A fitted model's guesses for known or invented materials (not first-principles results):

ML-r²SCAN+rVV10 run on PtHfSe2 [P21/c], (10-2) surface finished: E_vac − E_VBM = 5.19 eV
ML-GGA-PBEsol run on rhombohedral ScTaMg2N4 [R-3m], (01-18)-oriented surface finished: E_vac − E_VBM = 4.07 eV
ML-r²SCAN with HSE06 band edges run on tetragonal ordered Zr0.75Ti0.25O2 [I-42m], Zr_i, in the growth regime where the defect forms most readily (remark: further charges may be stable) finished: formation energy ΔE_f with the Fermi level at the center of the bandgap = -0.05 eV
ML-r²SCAN run on triclinic CuSr2F8 [P-1] finished: isotropic average of the lattice thermal conductivity tensor at room temperature without isotopic disorder (phonon Boltzmann equation, r2SCAN meta-GGA) = 1.50 W/m·K
ML-r²SCAN run on film of Ni3Mg on a-Al2O3 (remark: a learned potential made the glass; this method failed a lab check) finished: Φ_m,eff = 3.76 eV
ML-r²SCAN+rVV10 with HSE06 band edges run on monolayer TiS3 on AuIn2(111) (remark: this method failed a lab check) finished: electron injection barrier = 0.17 eV
ML-r²SCAN+rVV10 run on In(101)/Re(0001) stack (remark: this method failed a lab check) finished: work of separation per unit area = 2.67 J/m2
ML-r²SCAN with HSE06 band edges run on hexagonal barium aluminum borate difluoride [P-62c], K_Ba (remark: further charges may be stable) finished: (0/1-) thermodynamic transition level above the valence band edge = 1.67 eV
ML-HSE06+SOC run on InAs0.4375P0.5625/AlSb, strained to AlAs0.375Sb0.625 (001) (remark: this method failed a lab check) finished: VBO (first layer − the second layer) = -0.57 eV
ML-r²SCAN with HSE06's shift run on amorphous arsenic-tellurium-selenium (6 at.% As, 52 at.% Te and 42 at.% Se) (remark: a learned potential made the glass; this method failed a lab check) finished: estimated Tauc-plot optical bandgap = 0.71 eV
ML-r²SCAN+rVV10, without spin-orbit coupling, over all directions run on rhombohedral Nb3NaCl8 [R-3m] finished: effective mass of electrons = 9.7 m_0
ML-r²SCAN with HSE06 band edges run on SiGe(100) contacted by Zr2Si (remark: this method failed a lab check) finished: electron injection barrier = 0.52 eV